Estimates for ideal, clean interfaces

Calculations on C2/m CoGe(001) on R-3m CuInO2(11-20) with estimated r2SCAN+rVV10 (remark: this method failed a lab check: work of separation) yield a work of separation of 1.9 J/m².